Surrogate-model predictions

According to ML-predicted r²SCAN+rVV10, Pm-3m RbHgF3(110) on F-43m ZrCoBi(110) has a work of separation of 2.99 J m⁻².